Estimated by a model fitted to DFT

{"compound": "P-43m Cu3TaTe4(100) on R-3m KYS2(10-14)", "method": "ML-estimated r²SCAN+rVV10", "work of separation [J/m²]": 0.69}
{"compound": "Mg (101̄0) (P6₃/mmc) covered by Bi (0001) (R3̄m)", "method": "ML-estimated r²SCAN+rVV10", "work of separation [J/m²]": 0.74}
{"compound": "P63/mmc MoSe2(0001) on P-3m1 Ge2Sb2Te5(0001)", "method": "ML-estimated r²SCAN+rVV10", "work of separation [J/m²]": 0.28}
{"compound": "Bi (0001) (R3̄m) covered by LaMg (100) (Pm3̄m)", "method": "ML-estimated r²SCAN+rVV10", "work of separation [J/m²]": 1.92}